This document contains no calculations or measurements, only machine-learned estimates of what each named method would give. Some random noise has been added.

If you need the pairing energy for neutral defects (energy cost of separating the pair) for the complex formed by a substitutional Cl impurity at the As site and Al in an interstitial position (Cl_{As}–Al_{i}) in cubic BAs, ML-estimated HSE06 gives about 1.49 eV.
ML-estimated HSE06 puts the binding energy (positive if they attract) (between neutral defects) for a pair made of an interstitial Ti atom and an interstitial H atom in zinc-blende GaP at about 2.1 eV.
Property: binding energy E$_{b}$ (neutral defects, > 0 is attractive); system: the Mn$_{\mathrm{i}}$-Sn$_{\mathrm{Cd}}$ complex in zinc-blende CdTe; ML-estimated HSE06 value: 0.57 eV.
The ML-estimated HSE06 number for the Eb (positive = bound) for neutral defects of Cl on As's site next to Sb on As's site in CuAu-I ordered InGaAs2 (P-4m2, an ordered alloy) is 0.45 eV.
We consider W substituting for B paired with a Sc interstitial defect in zinc-blende boron monoarsenide, for which the ML-estimated HSE06 binding energy (positive if they attract) (between neutral defects) is about 2.1 eV.
Within ML-estimated HSE06, the binding energy (positive if they attract) (between neutral defects) for the v(Zn)–Bi(Zn) pair in ZnSe comes to about 3.4 eV.
With exchange and correlation described by ML-estimated HSE06, the binding energy (positive if they attract) (between neutral defects) for vanadium on Al's site next to interstitial S in α-Al2O3 (R-3c) is about 4.8 eV.
Q: What is the ML-estimated HSE06 Eb (neutral pair from neutral constituents, energy cost of separating the pair) for substitutional Bi on the N site neighboring substitutional Nb on the Si site in β-trisilicon tetranitride (P6_3/m, #176)? A: about 0.0 eV.
The table lists the ML-estimated HSE06 E_bind for neutral defects (isolated defects minus complex) for a defect pair of silicon substituting for tungsten and a lithium interstitial defect in 2H-tungsten disulphide as 1.2 eV.
This section concerns the Zr interstitial paired with a Cd substitutional on In in cubic indium(III) oxide, whose pair binding energy (isolated defects minus complex) for neutral pair from neutral constituents in ML-estimated HSE06 is about 3.76 eV.
The table lists the ML-estimated HSE06 binding energy (positive if they attract) (between neutral defects) for Bi_O-Co_i in rutile tin(IV) oxide (P42/mnm, no. 136) as 0.2 eV.
